Q: What does ML-r²SCAN give for YMgTl (P6<sub>3</sub>/mmc)?
A: The wavelength at the reflectance minimum is 479 nm.

Q: What does ML-r²SCAN give for TiMo<sub>5</sub>Cr<sub>4</sub> (P4/mmm)?
A: The wavelength at the reflectance minimum is 446 nm.

Task: estimate the ML-r²SCAN result for Eu<sub>2</sub>Cu<sub>6</sub>Ge<sub>5</sub> (I4/mmm).
Answer: wavelength at the reflectance minimum 485 nm

Q: What does ML-r²SCAN give for Ta<sub>2</sub>TiCoRh<sub>2</sub>Ag<sub>2</sub> (P-4m2)?
A: The wavelength at the reflectance minimum is 535 nm.

Q: What does ML-r2SCAN+rVV10 give for V2CTe2 (R-3m)?
A: The wavelength at the reflectance minimum is 564 nm.

Task: estimate the ML-r²SCAN result for La2Co3Si (P63/mmc).
Answer: wavelength at the reflectance minimum 546 nm

Task: estimate the ML-r²SCAN result for Ca2Cu3PtSb4 (P-4m2).
Answer: wavelength at the reflectance minimum 623 nm

Task: estimate the ML-r²SCAN result for Ni<sub>2</sub>RuIn (P4/mmm).
Answer: wavelength at the reflectance minimum 450 nm

Task: estimate the ML-r2SCAN+rVV10 result for Eu<sub>2</sub>Y<sub>5</sub>PbSe<sub>6</sub> (Ibam).
Answer: wavelength at the reflectance minimum 558 nm

Task: estimate the ML-r²SCAN result for YNi<sub>2</sub>Zn<sub>2</sub> (P4/nmm).
Answer: wavelength at the reflectance minimum 455 nm

Task: estimate the ML-r²SCAN result for Ho<sub>2</sub>C<sub>2</sub>Te (C2/c).
Answer: wavelength at the reflectance minimum 462 nm

Task: estimate the ML-r²SCAN result for HfAgAu (P-6m2).
Answer: wavelength at the reflectance minimum 546 nm